{"compound": "S0.57As0.37Se0.06 glass", "method": "ML-r²SCAN+rVV10", "remark": "a learned potential made the glass", "per-atom formation energy [eV per atom]": 0.0}
{"compound": "SrS3", "space_group": "P-421m", "system": "As on S's site", "method": "ML-HSE", "remark": "further charges may be stable", "donor level (+1/0) above Ev [eV]": 0.6}
{"compound": "Ca4Ag3Cu", "space_group": "Pmm2", "method": "ML-r²SCAN", "ΔEf [eV per atom]": -0.2}
{"compound": "Co2BaN2", "space_group": "P-3m1, no. 164", "method": "ML-r²SCAN, quasi-harmonic to first order", "r2SCAN-calculated average linear thermal expansivity at T = 300 K [ppm/°C]": 12}